compound	space group	system	functional	remark	result
Ag$_2$SrTi	P4/mmm, no. 123	-	ML-DFT-r2SCAN	-	solar absorptivity of the opaque material 44 %
CCaCr	P4/nmm, no. 129	-	ML-r2SCAN+rVV10	-	average interband contribution to Im(ε) in the 800–2500 nm range 23
yavapaiite-type BaHfO$_8$P$_2$	-	scandium on the hafnium site (Sc$_{\mathrm{Hf}}$)	ML-r2SCAN with HSE06 band edges	further charges may be stable	(0/-1) acceptor level below the conduction band 5.7 eV
LuO$_6$SbTe	P2$_1$/c, no. 14	-	ML-DFT-r2SCAN	-	volume 13 Å3/atom
Sn7Mn8Sb	Pm-3m	-	ML-DFT-r2SCAN	-	spin polarization ratio at the Fermi energy (absolute value) 6 %
Sc8Rh2Ba	C2/m	-	ML-DFT-r2SCAN	-	maximum plasma energy ħω_p 2.0 eV
CrHfAsO6	P42nm	-	ML-r2SCAN+U and HSE06	-	birefringence δ 0.12
KAlSiAs2	P63mc	-	ML-r2SCAN+rVV10 shifted to the HSE06 gap	-	static refractive index n(0) 2.8